A fitted model's guesses for known or invented materials:

[ML-r²SCAN+rVV10 with HSE06 band edges] orthorhombic GeSe(100)/rhombohedral RhF3(0001) stack: VBO (GeSe − RhF3) = 1.2 eV
[ML-r²SCAN+rVV10 with HSE06 band edges] trigonal BaMg2P2(10-11)/monoclinic BiO2(11-1) stack: VBO (BaMg2P2 − BiO2) = 1.8 eV